Surrogate-model predictions

- beta-Ga<sub>2</sub>O<sub>3</sub> (C2/m), Ga<sub>i</sub>–Ni<sub>i</sub> complex: ML-HSE06 (remark: shallow levels aren't counted) transition level (5+/3+) below E<sub>c</sub> 2.29 eV
- 4H-SiC, O<sub>Si</sub>–Cu<sub>i</sub> complex: ML-HSE06 (remark: shallow levels aren't counted) double donor level (2+/+) below E<sub>c</sub> 2.87 eV